crystal & theory & remark & n-type Schottky barrier [eV] \\
\hline
Fe3Ge deposited on Si (001) & ML-r2SCAN with HSE06 band edges & this method failed a lab check & 0.48 \\